Wherever a method is named below, the value is a machine-learned estimate of what it would give, not a calculation or measurement. Some random noise has been added.

Our estimated r2SCAN meta-GGA estimate of the segregation energy per dopant atom for phosphorus occupying one Si site in the interfacial region of C49-TiSi2 (C49)/SiGe (001) (remark: an idealized interface) is -2.12 eV.
The estimated r2SCAN meta-GGA number for the interfacial segregation energy (energy at the preferred interface site, taking the semiconductor interior as zero) of interstitial boron placed at the RhGa-on-Si (111) interface (remark: an idealized interface) is -2.3 eV.
For an interstitial palladium atom at the interface between NiGe and SiGe (001) (remark: an idealized interface), estimated r2SCAN meta-GGA gives the segregation energy (minimum dopant energy over interface sites minus its energy within the semiconductor) as -1.5 eV.
Modelling the Mo_i defect at the Si (001) face beneath a layer of amorphous B0.9Hf0.1O1.55 (remark: an idealized interface; a learned potential made the glass) with estimated r2SCAN meta-GGA, one finds that the energy of segregation (dopant at the optimal interface site minus dopant in the semiconductor) is about -0.11 eV.
Estimated r2SCAN meta-GGA bulk-to-interface segregation energy for one tantalum atom in an interstitial position at the Ge (001) face beneath a layer of Ti (remark: an idealized interface): about -4.1 eV.
For a system consisting of one chlorine atom in an interstitial position at the boundary between Si (111) and a film of Er5Si3 (remark: an idealized interface), the estimated r2SCAN meta-GGA segregation energy (dopant energy at the best interface site minus that inside the semiconductor) is -6.6 eV.
We consider an interface between RhSi and Si (110) containing an extra lithium atom between lattice sites (remark: an idealized interface), for which the estimated r2SCAN meta-GGA segregation energy per dopant atom is about -1.2 eV.
Question: For interstitial tantalum at the interface that Si (001) forms with Nb3Ge (remark: an idealized interface), what is the segregation energy (dopant energy at the best interface site minus that inside the semiconductor) in estimated r2SCAN meta-GGA? Answer: -2.5 eV.
The short answer is that the estimated r2SCAN meta-GGA solute segregation energy (energy with the dopant at its preferred interface site less that with it in the semiconductor) for the Ni4B3 (relaxed from COD 1510942)/Si (001) interface with substitutional tellurium on the Si site (remark: an idealized interface) is -1.7 eV.
The predicted interfacial segregation energy (energy at the preferred interface site, taking the semiconductor interior as zero) for the Nb3Ge/Ge (111) heterointerface hosting the zinc interstitial (remark: an idealized interface), using estimated r2SCAN meta-GGA, is -1.83 eV.
When the amorphous Ga0.7La0.3O1.5/Si (001) interface with the Zn_i defect (remark: an idealized interface; a learned potential made the glass) is treated with estimated r2SCAN meta-GGA, the energy of segregation (dopant at the optimal interface site minus dopant in the semiconductor) is -2.9 eV.
If you need the segregation energy (energy change on moving the dopant from inside the semiconductor to its most stable interface site) for boron at a site normally held by Si sitting between the LaSi2 film and the SiGe (110) surface (remark: an idealized interface), estimated r2SCAN meta-GGA gives 0.0 eV.
The estimated r2SCAN meta-GGA data give the energy of segregation (dopant at the optimal interface site minus dopant in the semiconductor) for an interstitial scandium atom placed at the NiSi (MnP type)-on-Ge (001) interface (remark: an idealized interface) as about -2.2 eV.
Estimated r2SCAN meta-GGA puts the bulk-to-interface transfer energy (dopant energy at the best interface site minus that in the semiconductor) for a single germanium atom replacing Si sitting between the Nb3Rh film and the Si (110) surface (remark: an idealized interface) at 0.3 eV.
For a system consisting of substitutional arsenic at the interface of Si3Ge (001) with an overlayer of amorphous Al0.5Ca0.5O0.91N0.23 (remark: an idealized interface; a learned potential made the glass), the estimated r2SCAN meta-GGA solute segregation energy (energy with the dopant at its preferred interface site less that with it in the semiconductor) is about -0.70 eV.
